Machine-learning estimates for known or invented materials (not calculations)

[ML-r²SCAN] In3La5O12(110) surface (space group Ia-3d), from the bulk band edges: ionisation energy = 5.01 eV
[ML-HSE] 90.1SiO2-7.1Sc2O3-2.7Ta2O5 glass (mol%) (remark: a learned potential made the glass): estimated E_g (with band tails) = 5.71 eV
[an ML model of a dielectric-dependent hybrid+SOC] interface of PbHfO3 with LaLu0.75Y0.25O3, pseudomorphic on BiInO3(001) (remark: this method failed a lab check): conduction band lineup (LaLu0.75Y0.25O3 measured from PbHfO3) = 2.81 eV
[ML-r²SCAN] Ca2YbSbO6 (space group P21): conduction-band effective mass = 39 m0
[ML-r²SCAN] La3Cr4O16F (space group P-1): electronic dielectric constant = 3.67
[ML-r²SCAN+rVV10 with HSE06 band edges] monolayer h-BN on Ti(110) (remark: this method failed a lab check): electron barrier height = 1.66 eV
[ML-r²SCAN+rVV10] Y(0001) on V2C(110) (ζ-Fe2N structure) (remark: this method failed a lab check): work of separation W_sep = 3.31 J m-2
[ML-r²SCAN with HSE06 band edges] YDS (Y2Si2O7) (space group C2/m), fluorine at the oxygen position (FO) (remark: further charges may be stable): donor level (0/+1) above E_v = 5.46 eV
[ML-r²SCAN+rVV10] ZnMgS2 (space group P41212): bulk modulus = 65 GPa
[ML-r²SCAN+U] CsCuCrF6(121) surface (space group Imma), from the bulk band edges: ionisation energy = 6.49 eV
[an ML model of a dielectric-dependent hybrid+SOC] β-Al0.75In0.25GaO3/β-Al0.5Ga1.5O3 on β-Al1.25Ga0.75O3(−201) (remark: this method failed a lab check): valence band lineup (β-Al0.75In0.25GaO3 measured from β-Al0.5Ga1.5O3) = 0.15 eV
[ML-HSE06 on a learned potential's paths] ScAlBiP3O12 (space group P-1), migration of the phosphorus vacancy, ion charge: 2, path: the easiest: migration barrier = 2.45 eV